Surrogate-model predictions

surrogate HSE06 run on monoclinic HfO2, C on Hf's site next to interstitial Be (remark: shallow levels aren't counted) finished: thermodynamic charge transition level (-3/-4) from the valence band = 5.22 eV
estimated HSE06 run on hexagonal GaN, 1NN complex of the Be_i defect with the Ga monovacancy (remark: shallow levels aren't counted) finished: transition level for 0/-1 relative to the VBM = 1.52 eV
estimated HSE06 run on β-Si3N4 [P63/m], Sn at a Si site next to an extra, interstitial N atom (remark: shallow levels aren't counted) finished: 0/-1 charge-state transition energy above the VBM = 2.41 eV
ML-estimated HSE06 run on corundum (Al2O3), first-neighbour pair formed by the Sr-on-Al substitution and the Ge-on-Al substitution (remark: shallow levels aren't counted) finished: ε(0/-2) − E_V = 6.05 eV
surrogate HSE06 run on monoclinic ZrO2, one Ca atom in place of a host Zr atom paired with Hf substituting for Zr at nearest-neighbour distance (remark: shallow levels aren't counted) finished: thermodynamic charge transition level (0/-2) from the valence band = 1.26 eV
surrogate HSE06 run on 3C-SiC [F-43m], one B atom in place of a host C atom with Cl occupying one C site as its nearest neighbour (remark: shallow levels aren't counted) finished: transition level above valence band (+1/0) = 2.07 eV
ML-predicted HSE06 run on alpha-quartz GeO2 [P3121], S_O-S_O pair (remark: shallow levels aren't counted) finished: location of ε(+1/0) above the valence band edge = 2.26 eV
estimated HSE06 run on crystalline InGaZnO4, with Ga and Zn ordered in rows, K interstitial beside Mn substituting for Zn (remark: shallow levels aren't counted) finished: transition level for +2/+1 relative to the VBM = 0.84 eV
ML-predicted HSE06 run on wurtzite AlN, one Fe atom in place of a host Al atom immediately neighbouring the Cr interstitial (remark: shallow levels aren't counted) finished: transition level above valence band (+1/0) = 2.82 eV